Estimates, from a fitted model

For each compound: ML-estimated lattice constant a [Å]; ML-estimated fusion temperature [kelvins]; ML-estimated formation enthalpy [eV/atom]; ML-estimated Young's modulus [GPa]; ML-estimated Debye temperature [K]
ErFeNi4 [F-43m] 6.070, 1500, -0.31, 166, 340
KCu4Sb2 [R-3m] 4.430, 970, -0.17, 48.2, 200
Pd2PrSn [Fm-3m] 6.56, 1500, -0.9, 63, 190
Zr6CuI12 [R-3] 11.85, 1200, -1.0, 37.6, 160
PdIr8 [I4/mmm] 6.88, 2400, 0.02, 438, 380
K3GdB2 [P6/mmm] 5.647, 960, -0.01, 18.2, 170
Cs2MoH6SO10 [R3] 9.55, 590, -1.5, 21.5, 210
Ni3Sb2S2 [R-3m] 4.993, 1100, -0.40, 86, 250
Ba2NiC2O7 [P-42_1m] 6.90, 1600, -2.3, 84, 370
Rb2TeF6 [P-31m] 7.49, 790, -2.6, 25.9, 190
RhSbCo [P4/nmm] 4.330, 1400, -0.29, 156, 300
LaB2Rh1.47Ir1.53 [P6/mmm] 5.379, 2200, -0.69, 281, 450
BeH8MoO8 [I-4c2] 9.84, 480, -1.4, 29.1, 340
DyCuPO [R-3m] 3.740, 1800, -2.0, 153, 340
Bi3AlCl3 [I4_132] 13.10, 600, -0.9, 21.8, 130
HoGa2C2 [P4/mbm] 3.775, 1800, -0.34, 213, 440